ML-r²SCAN gives an antiperovskite Cu3ZnN(110) slab a surface energy of 1.22 J m-2.